# Machine-learning estimates for real and hypothetical materials

Q: What does ML-r2SCAN with HSE06 band edges give for an O vacancy in Sc3Tl7Br8O32 (Pnma) (remark: further charges may be stable)?
A: The (+1/0) level relative to the valence band maximum is 1.33 eV.